Approximate values: calculated results with some random noise added.

Applied to P42/mnm IrO2(101) on Fm-3m Rh(111), approximate r²SCAN+rVV10 gives the work of separation W_sep as about 3.33 J m-2.
In the approximate r²SCAN description of Y-doped Rh at 850 K, the grain boundary segregation energy for the lowest-energy site is -1.38 eV.
Note on Ga substituting for Ge in the amorphous Ti0.50(Si,Ge)0.50 contact film on Si0.5Ge0.5 (site 15 with 5 Ti, 2 Ge and 2 Si neighbors, wide sample 4): segregation energy relative to the bulk with approximate HSE06 + spin-orbit coupling is -0.78 eV.
The approximate HSE prediction for the interface segregation energy E_seg with respect to bulk Ge of Sn in place of Ge or Si at the interface of Ge on Si(001) (1.69×10¹⁴ per cm²) is about -0.09 eV.
